Surrogate-model predictions

A nearest-neighbor pair of a Co_i interstitial and beryllium at a carbon site in C in Fd-3m was studied in estimated HSE06, where its binding energy, neutral complex from neutral partners equals 5.86 eV.
A complex of Be occupying one In site and Ti at a site normally held by Ga at nearest-neighbour separation in CuAu-type InGaAs2 (an ordered alloy) was studied in ML-HSE06, where its binding energy for E_F pinned at the conduction band's bottom equals 0.26 eV.
Within ML-HSE06, interstitial Co beside Y in place of one Zr atom in baddeleyite (ZrO2) (remark: shallow levels aren't counted) is found to have a transition level below conduction band (+2/+1) of 3.81 eV.
Within ML-estimated r2SCAN, interstitial Sc in the +1 charge state in BeO (wurtzite) is found to have a diffusion barrier of 1.09 eV.
Within surrogate HSE06, the Si_La substitutional defect and a single H interstitial on neighbouring sites in hexagonal La2O3 (remark: shallow levels aren't counted) is found to have a CBM-referenced depth of ε(0/-2) of 0.4 eV.
Within ML-predicted r2SCAN, In_Mo bound to a nearest-neighbour Mo vacancy in Mo (bcc) is found to have a kinetic barrier to long-range diffusion of 1.72 eV.
Within ML-predicted r2SCAN, vacancy-assisted Ag on Ga sites (with V_Ga) [-5] in GaP (zinc-blende) is found to have a migration barrier of 2 eV.
Within estimated HSE06, interstitial Na beside As substituting for Si in silicon (remark: shallow levels aren't counted) is found to have a transition level above valence band (+2/0) of 0.87 eV.
One Sc atom in place of a host Hf atom with substitutional Fe on the Hf site as its nearest neighbour in monoclinic HfO2 was studied in ML-predicted HSE06 (remark: shallow levels aren't counted), where its depth of the -1/-2 level below the CBM equals 4.28 eV.
Ca on Zr's site next to Mg on Hf's site in Hf0.5Zr0.5O2 in hafnia's polar orthorhombic form, with Hf and Zr in alternate (001) planes was studied in surrogate HSE06 (remark: shallow levels aren't counted), where its thermodynamic charge transition level (-1/-2) from the valence band equals 1.32 eV.
Within surrogate HSE06, substitutional Zr on the Ti sublattice beside Zr at a Ti site in anatase TiO2 is found to have a reaction energy gain for Zr_Ti(0) + Zr_Ti(0) → Zr_Ti–Zr_Ti(0) of -0.06 eV.
Within ML-estimated HSE06, a vacancy on the silicon site beside nickel at a silicon site in zircon-type HfSiO4 is found to have a charge-conserving binding energy for Ni_Si(-1) + v_Si(-1) → Ni_Si–v_Si(-2) of 0.63 eV.
Within surrogate HSE06, a chromium interstitial beside sodium substituting for boron in h-BN is found to have a pair binding energy at total charge 0 of 3.93 eV.
Interstitial Be next to interstitial Fe in rutile GeO2 was studied in surrogate HSE06, where its association energy for Be_i(+2) + Fe_i(+3) → Be_i–Fe_i(+5) equals -1.59 eV.
The 1NN complex of P occupying one Al site with Ge occupying one Al site in wurtzite AlN was studied in ML-HSE06 (remark: shallow levels aren't counted), where its +1/-1 transition level relative to the CBM (downward) equals 1.25 eV.
Within ML-HSE06, silver at an aluminum site next to an oxygen vacancy in θ-Al2O3 (remark: shallow levels aren't counted) is found to have a 0/-2 level, VBM-referenced of 4.37 eV.
Ga on the Si sublattice next to Cl at an interstitial site in 4H-SiC was studied in ML-predicted HSE06, where its reaction energy gain for Ga_Si(-1) + Cl_i(-1) → Ga_Si–Cl_i(-2) equals -0.14 eV.
Within estimated HSE06, K at a site normally held by Ga with Ga at an interstitial site as its nearest neighbour in β-Ga2O3 (remark: shallow levels aren't counted) is found to have a transition level below conduction band (+2/+1) of 3.45 eV.
Within ML-estimated HSE06, interstitial Na beside the O vacancy in α-quartz SiO2 in P3221 is found to have a defect-pair binding energy for v_O(0) + Na_i(0) → v_O–Na_i(0) of 1.35 eV.
The Hf_W substitutional defect immediately neighbouring O on the S sublattice in 2H-WS2 in P63/mmc was studied in ML-HSE06, where its fixed-charge binding energy (q = -2) equals 0.45 eV.
Within ML-HSE06, Te at a site normally held by O and the V_O defect side by side in fluorite CeO2 is found to have a binding energy evaluated at mid-gap of 1.25 eV.
Within ML-predicted HSE06, Sr on Ga's site next to Zr on Ga's site in wurtzite GaN is found to have a neutral binding energy of 3.1 eV.
Substitutional Si on the Sn site immediately neighbouring an interstitial O atom in cassiterite (SnO2) was studied in surrogate HSE06, where its binding energy, neutral complex from neutral partners equals 0.79 eV.
B on Si's site next to O on N's site in orthorhombic Si2N2O was studied in ML-predicted HSE06, where its fixed-charge binding energy for B_Si(-1) + O_N(-1) → B_Si–O_N(-2) equals -0.53 eV.
Within ML-predicted HSE06, Sn on Ge's site next to interstitial C in zinc-blende SiGe in F-43m (an ordered alloy) (remark: shallow levels aren't counted) is found to have a thermodynamic 0/-1 level above the valence band of 0.92 eV.
Within ML-r2SCAN, interstitial Ar diffusion in Cu2O in Pn-3m (cuprite, charge 0) is found to have a migration barrier of 0.56 eV.
Within ML-predicted HSE06, Re on the Ga site beside substitutional Nb on the Ga sublattice in InGaZnO4 in P2/m (an ordered alloy) is found to have a pair binding energy (Nb_Ga(+2) + Re_Ga(+2) → Nb_Ga–Re_Ga(+4)) of -0.97 eV.
Within ML-estimated HSE06, one Cu atom in an interstitial position as a nearest neighbour of the Ca monovacancy in fluorite CaF2 is found to have a binding energy at E_F = the conduction band's bottom of -0.32 eV.